Estimates, from a fitted model

# ML-estimated band-gap energy [eV]; ML-estimated high-frequency dielectric constant
CsDy2Ag3S5: 2.3 6.0
SrY$_{2}$CuO$_{5}$: 2.3 4.25
Ba2YInO5: 3.8 3.77
FeO$_{2}$P$_{6}$H$_{4}$: 1.8 5.7
In$_{0.27}$Ga$_{0.73}$CuSe$_{0.13}$S$_{1.87}$: 2.0 6.6
Cs3SmSb2: 1.1 6.5
Se3PbAs: 1.2 12.6
Mg$_{0.6}$Cd$_{0.4}$TeSb$_{0.01}$: 2.5 5.7
BaLa$_{2}$NiO$_{5}$ (Immm, orthorhombic): 2.4 4.41
Cs$_{2}$Ga$_{2}$S$_{4.9}$O$_{0.1}$: 3.2 3.89
Cd4La6O13: 3.6 4.39
K$_{14}$Sn$_{4}$Se$_{15}$S$_{4}$: 2.3 4.09
TeHg$_{7}$P$_{4}$Br$_{6}$: 2.0 6.9
CdIn$_{3}$GaAs$_{4}$S: 0.8 10.3
Ca3Cu2I6Li10O25: 2.7 3.33
Ba$_{2}$CoSbBrO$_{4}$: 2.3 4.07
Tl2Hg2.76Be0.24S4: 2.0 7.5
Cs6Te4InCl: 2.6 3.91
NaEuSbS$_{4}$: 1.4 7.0
Ag$_{2}$CdSn$_{2}$Se$_{6}$ (Cc, monoclinic): 1.2 8.4
Tl$_{6}$As$_{8}$Pb$_{3}$S$_{18}$: 1.8 8.3
RuP$_{2}$H$_{16}$C$_{6}$F$_{2}$: 4.2 2.75
SnPt$_{2}$S$_{6}$: 1.3 10.8
ZnIn$_{2}$PbS$_{5}$: 2.2 7.3